Learned estimates of DFT results for real and hypothetical materials

Pd on CdSe(10-10) | ML-r2SCAN | γ<sub>int</sub>: 0.49 J m⁻²
WB on Ga<sub>2</sub>AsP(001) | ML-r2SCAN | γ<sub>int</sub>: 1.94 J m⁻²
ZrRu on InGaP<sub>2</sub>(001) | ML-r2SCAN | γ<sub>int</sub>: 0.20 J m⁻²
BeCo on AlGaN<sub>2</sub>(000-1) | ML-r2SCAN | γ<sub>int</sub>: 0.90 J m⁻²
VNi<sub>3</sub> on O-terminated diamond(001) | ML-r2SCAN | γ<sub>int</sub>: -2.44 J m⁻²
Ta<sub>2</sub>AlC on BeTe(110) | ML-r2SCAN | γ<sub>int</sub>: 0.97 J m⁻²
Tm on α-Ga2O3(0001) | ML-r2SCAN | γ<sub>int</sub>: -7.09 J m⁻²
In on InAlAs<sub>2</sub>(001) | ML-r2SCAN | γ<sub>int</sub>: 0.34 J m⁻²